Output of a DFT surrogate for real and hypothetical materials.

When Ni₇₁Hf₂₅Si₄ metallic glass is calculated with ML-r2SCAN meta-GGA (remark: a learned potential made the glass), the energy of formation from the elements is -0.36 eV per atom.